Estimates for ideal, clean interfaces

Calculations on Pm-3m NdCd(100) on Pm-3m TbZn(100) with ML-estimated r2SCAN+rVV10 yield a work of interfacial separation of 2.56 J m⁻².

With ML-estimated r2SCAN+rVV10, we obtain for the SrPd5(10-10)/Pr(0001) interface a work of interfacial separation of 3.74 J m⁻².

With ML-estimated r2SCAN+rVV10, we obtain for Pbam Ti9Se2(100) on Fm-3m LaMg3(110) a work of interfacial separation of 2.34 J m⁻².

Calculations on Fm-3m CoSi2(111) on Fd-3m Si(100) with ML-estimated r2SCAN+rVV10 (remark: this method failed a lab check: work of separation) yield a work of interfacial separation of 2.3 J m⁻².

With ML-estimated r2SCAN+rVV10, we obtain for Pm-3m LuPd(110) on Immm V3B4(001) a work of interfacial separation of 3.39 J m⁻².

With ML-estimated r2SCAN+rVV10, we obtain for Imma Zn2SnO4(001) [spinel (100)] on F-43m InP(110) a work of interfacial separation of 1.3 J m⁻².

Calculations on the Nb3Au(100)/Al(111) interface with ML-estimated r2SCAN+rVV10 yield a work of interfacial separation of 3.41 J m⁻².

Calculations on the PtCoO2(0001)/Ta2Si(112) interface with ML-estimated r2SCAN+rVV10 yield a work of interfacial separation of 6.65 J m⁻².

With ML-estimated r2SCAN+rVV10, we obtain for the Rh2O3(010)/BiAlO3(11-20) interface a work of interfacial separation of 2.96 J m⁻².

With ML-estimated r2SCAN+rVV10, we obtain for the YRh2(110)/Ta2N(10-10) interface a work of interfacial separation of 3.97 J m⁻².

Calculations on Im-3m Nb(100) on Fm-3m CoSi2(111) with ML-estimated r2SCAN+rVV10 yield a work of interfacial separation of 4.41 J m⁻².

With ML-estimated r2SCAN+rVV10, we obtain for the NbB(111)/AgAlS2(101) interface (remark: this method failed a lab check: work of separation) a work of interfacial separation of 1.79 J m⁻².

Calculations on the TiRu(111)/PdAs2(111) interface with ML-estimated r2SCAN+rVV10 yield a work of interfacial separation of 4.33 J m⁻².

Calculations on Fm-3m Cs2PbCl6(100) on P42/nmc HfO2(001) with ML-estimated r2SCAN+rVV10 yield a work of interfacial separation of 0.25 J m⁻².

With ML-estimated r2SCAN+rVV10, we obtain for a Cu3Au(111)/anatase-structured TiO2(001) stack (remark: this method failed a lab check: a work of adhesion's change between two substrates) a work of separation (WoS) of 1.01 J m⁻².

Calculations on the Ta5N6(0001)/VIr3(111) interface with ML-estimated r2SCAN+rVV10 yield a work of interfacial separation of 3.33 J m⁻².